README: all listed values are machine-learned estimates of what the stated method would give and should not be cited as calculations or measurements. Some random noise has been added.

We report the surrogate hybrid DFT (HSE06) binding energy (positive if they attract) (between neutral defects) for the hydrogen–molybdenum complex (H$_\text{i}$–Mo$_\text{Ce}$) in ceria (ceric oxide) (No. 225) as 1.44 eV.
With the surrogate hybrid DFT (HSE06) functional, the pair binding energy for neutral defects (energy cost of separating the pair) for a Ru–Au defect pair (Ru_i–Au_i) in 4H-CSi (P63mc, hexagonal) works out to 2.52 eV.
We consider a H atom occupying an O lattice site paired with a vanadium atom occupying a Be lattice site in wurtzite BeO, for which the surrogate hybrid DFT (HSE06) E_bind for neutral pair from neutral constituents (> 0 is attractive) is 2.8 eV.
Within surrogate hybrid DFT (HSE06), the pairing energy (neutral pair from neutral constituents, positive means attraction) for a pair made of Ta in an interstitial position and Na in an interstitial position (Taᵢ–Naᵢ) in 2H-WSe₂ (P6₃/mmc) comes to 0.92 eV.
Within the surrogate hybrid DFT (HSE06) approximation, the pairing energy for neutral pair from neutral constituents (> 0 is attractive) for Ru on Ce's site next to interstitial Cl in ceria (CeO2) takes the value 0.78 eV.
If you need the binding energy Eb (neutral defects, energy released on pairing) for the F-H pair (F_O–H_O) in tetragonal SrTiO3 (I4/mcm), surrogate hybrid DFT (HSE06) gives about 1.9 eV.
According to surrogate hybrid DFT (HSE06), the pairing energy (neutral pair from neutral constituents, energy cost of separating the pair) for Br on O's site next to N on O's site in alpha-quartz GeO2 (P3121) equals 3.58 eV.
